Estimates for ideal, clean interfaces

At the surrogate r2SCAN+rVV10 level, CuAlS2(110) (I-42d)/Cs2TeCl6(110) (Fm-3m) shows a W_sep of 0.41 J/m^2.